{"formula": "rhombohedral LiCrSe2", "sg": "#160", "xc": "ML-r²SCAN and PBEsol+U", "total (electronic + ionic) dielectric constant": 18}
{"formula": "orthorhombic AlInN2(110) [wurtzite (10-10)]/SiO2(101) [I-42d]", "xc": "ML-r²SCAN+rVV10", "remark": "this method failed a lab check", "separation work [J m⁻²]": 2.5}
{"formula": "trigonal CoNiAs2(01-11)", "sg": "#164", "xc": "ML-r²SCAN+D4", "surface energy γ [J m⁻²]": 1.2}
{"formula": "Ga13As19Se68 glass", "xc": "an ML model of a learned potential", "ρ_mass [g/cm^3]": 4.4}
{"formula": "monoclinic BaWON2", "sg": "#11", "xc": "ML-DFT (r2SCAN)", "hole effective mass mp* [m₀]": 1.3}
{"formula": "tetragonal Au4Cd3Zn", "sg": "#123", "xc": "ML-DFT (r2SCAN)", "bulk modulus K [GPa]": 110}
{"formula": "Sb", "sg": "R-3m", "case": "dilute Sc solute", "xc": "ML-r²SCAN+rVV10", "enthalpy of dissolution of the solute from its elemental form [eV]": -0.7}
{"formula": "hexagonal Nb2Mn3Ni", "sg": "#194", "xc": "ML-DFT (r2SCAN)", "heat of formation [eV/atom]": -0.1}
{"formula": "monoclinic Y5Cu10Te2S5", "sg": "#15", "xc": "ML-DFT (r2SCAN)", "predicted energy band gap [eV]": 0.0}
{"formula": "orthorhombic Th2Si3(2 1 1)", "sg": "#44", "xc": "an ML model of the study of adsorption in HSE06+D4 (starting from r²SCAN's structures)", "E_ads(O) from HSE06+D4 [eV]": -2.4}
{"formula": "amorphous Si52B48 oxynitride with 22% N", "xc": "ML-r²SCAN+rVV10", "remark": "a learned potential made the glass", "formation energy [eV/atom]": -2.3}
{"formula": "cubic Zn4Se3S", "sg": "#215", "case": "chlorine on the selenium site (Cl_{Se}), under the most favorable growth conditions for the defect", "xc": "ML-r²SCAN with HSE06 band edges", "remark": "further charges may be stable", "defect formation enthalpy with the Fermi energy at midgap [eV]": 0.2}
{"formula": "ZrNbSe3N", "sg": "R3", "xc": "ML-DFT (r2SCAN)", "ε∞ (r2SCAN)": 12}
{"formula": "1L-BiOI on a CoSi2(111) electrode", "xc": "ML-r²SCAN+rVV10 with HSE06 band edges", "remark": "this method failed a lab check", "electron barrier height [eV]": 0.1}
{"formula": "β-Ga0.5Al1.5O3–β-AlGaO3 heterointerface on a (010) β-Al0.5In0.25Ga1.25O3 substrate", "xc": "an ML model of a dielectric-dependent hybrid + spin-orbit coupling", "remark": "this method failed a lab check", "conduction band lineup (β-AlGaO3 measured from β-Al1.5Ga0.5O3) [eV]": -0.4}
{"formula": "largely disordered IrLu on amorphous Al2O3", "xc": "ML-DFT (r2SCAN)", "remark": "a learned potential made the glass; this method failed a lab check", "effective work function (EWF) [eV]": 3.5}
{"formula": "C10H8I2N2Zn", "sg": "P2", "xc": "ML-r²SCAN+rVV10", "heat of formation [eV/atom]": -0.1}
{"formula": "GaSb0.5As0.5–In0.125Ga0.875As0.6875Sb0.3125 heterointerface on a (110) GaAs0.3125Sb0.6875 substrate", "xc": "ML-HSE06 + spin-orbit coupling", "remark": "this method failed a lab check", "valence band lineup (GaAs0.5Sb0.5 measured from In0.125Ga0.875As0.6875Sb0.3125) [eV]": 0.1}
{"formula": "cubic Sr6ZrO8", "sg": "#225", "case": "lanthanum on the zirconium site (La_{Zr})", "xc": "ML-hybrid DFT (HSE06)", "remark": "further charges may be stable", "trap level Et − Ev (+1/0) [eV]": 0.7}
{"formula": "MgZn3Cd2HgSe7", "sg": "P-1", "case": "temperature: 300", "xc": "ML-r²SCAN+rVV10", "isotopically pure average lattice thermal conductivity at 300 K (r2SCAN, BTE) [W/mK]": 1.6}
{"formula": "CrFe2Ir3", "sg": "Cmmm", "case": "neutral Ir vacancy, Ir-rich", "xc": "ML-DFT (r2SCAN)", "E_form [eV]": 2.2}
{"formula": "trigonal LiGaN", "sg": "#164", "xc": "ML-hybrid DFT (HSE06)", "ion-clamped dielectric constant": 6.1}
{"formula": "tetragonal CrMnPd", "sg": "#107", "xc": "ML-DFT (r2SCAN)", "ωp [eV]": 3.9}
{"formula": "hexagonal BN(0001)/PaCoO4(001) [P21] [ferroelectric hafnia (100)] heterointerface", "xc": "ML-r²SCAN+rVV10 with HSE06 band edges", "valence band lineup (BN measured from PaCoO4) [eV]": 1.1}
{"formula": "tetragonal K2TeO2F4", "sg": "#87", "xc": "ML-hybrid DFT (HSE06)", "predicted energy band gap [eV]": 5.3}
{"formula": "rhombohedral TlBe2MoF8", "sg": "#148", "xc": "ML-r²SCAN+U", "hole effective mass mp* [m₀]": 21}
{"formula": "Y2Pb5Cu2S8", "sg": "P-1", "xc": "ML-DFT (r2SCAN)", "ε∞ (r2SCAN)": 10}
{"formula": "monoclinic MgCdSi2Ag4S8", "sg": "#5", "xc": "ML-DFT (r2SCAN)", "modulus of elasticity in shear [GPa]": 16}
{"formula": "trigonal Cu2AlHO2", "sg": "#164", "xc": "ML-hybrid DFT (HSE06)", "predicted energy band gap [eV]": 2.4}
{"formula": "Y3Si5 on a GaSb(001) substrate", "xc": "ML-DFT (r2SCAN)", "energy per unit interface area [J m⁻²]": 0.2}
{"formula": "BaCu2S2", "sg": "Pnma", "case": "(210) surface, from the bulk band edges", "xc": "ML-DFT (r2SCAN)", "ionization potential [eV]": 3.8}
{"formula": "monoclinic PbGa24Si7C8N24", "sg": "#8", "xc": "ML-DFT (r2SCAN)", "electron effective mass [m₀]": 0.27}